Please note that all values here are machine-learned estimates of the indicated method's results, not actual calculations or measurements. Some random noise has been added.

ML-r2SCAN predicts the minimum segregation energy (interface minus semiconductor interior, at the most favourable site) for a substitutional Ge atom at the interface that Si(111) forms with ScSi (CrB type) (remark: an idealized interface) to be -0.58 eV.
Q: What is the ML-r2SCAN best-site segregation energy (interface minus semiconductor interior) for interstitial Zn at the interface of Ge(111) with an overlayer of Yb (remark: an idealized interface)? A: -2.6 eV.
Based on ML-r2SCAN, the dopant segregation energy (best interface site relative to the semiconductor interior, negative if the interface is preferred) for amorphous Al0.6Ti0.4O1.7 on Si(001) with C occupying one Si site at the interface (remark: an idealized interface; a learned potential made the glass) is estimated at -0.9 eV.
Next is an extra Zr atom between lattice sites in the interfacial region of Yb (fcc)/Ge(111) (remark: an idealized interface), where ML-r2SCAN puts the bulk-to-interface segregation energy at -1.1 eV.
Our ML-r2SCAN estimate of the dopant segregation energy (best interface site relative to the semiconductor interior, negative if the interface is preferred) for the N_Si substitutional defect at the interface that Si(001) forms with La3In (remark: an idealized interface) is about -3.2 eV.
Result for the BaGe/Si(001) interface with the Sb-on-Si substitution (remark: an idealized interface), ML-r2SCAN level, segregation energy (energy change on moving the dopant from inside the semiconductor to its most stable interface site): -1.2 eV.
Turning to an extra Ru atom between lattice sites located at the Si(001)/amorphous Ga0.7La0.3O1.5 boundary (remark: an idealized interface; a learned potential made the glass), the ML-r2SCAN segregation energy (minimum dopant energy over interface sites minus its energy within the semiconductor) amounts to -0.2 eV.
For a substitutional Ga atom at the Si(001) face beneath a layer of TiNi2Ga (remark: an idealized interface), ML-r2SCAN gives the segregation energy (negative when the best interface site is more stable than a site inside the semiconductor) as about -1.1 eV.
Note that the ML-r2SCAN bulk-to-interface segregation energy for an interface between Zr5Ge3 (Mn5Si3 type) and Si(110) containing the W interstitial (remark: an idealized interface) is -2.2 eV.
The value we adopt for the ML-r2SCAN segregation energy (best interface site versus semiconductor bulk, negative values favour pile-up) of one As atom in place of a host Si atom at the interface that Si(110) forms with Sr5Ge3 (relaxed from COD 8101451) (remark: an idealized interface) is -1.4 eV.
